At the ML-r²SCAN+rVV10 level, orthorhombic AgInSr₆ (Amm2, no. 38) shows a least unscreened plasma energy over polarisations of 1.83 eV.
At the ML-r²SCAN level, monoclinic In₂La₃Sn₂ (C2/m, no. 12) shows a least unscreened plasma energy over polarisations of 2.05 eV.
According to ML-r²SCAN, hexagonal Ir₂Sc₃Y₃ (P6̄2m, no. 189) has a least unscreened plasma energy over polarisations of 2.04 eV.
At the ML-r²SCAN level, tetragonal Cu₄In₃La₂Li (P4̄m2, no. 115) shows a least unscreened plasma energy over polarisations of 3.12 eV.
At the ML-r²SCAN level, MgCuGe2 (R-3m) shows a least unscreened plasma energy over polarisations of 4.97 eV.
At the ML-r²SCAN level, hexagonal C₂GeNb₄Sb (P6̄m2, no. 187) shows a least unscreened plasma energy over polarisations of 4.04 eV.
At the ML-r²SCAN level, tetragonal C₄Cr₄In₄LiMg₇ (P4/mmm, no. 123) shows a least unscreened plasma energy over polarisations of 1.76 eV.
According to ML-r²SCAN, tetragonal CrMo₃Nb₄ (P4/mmm, no. 123) has a least unscreened plasma energy over polarisations of 5.70 eV.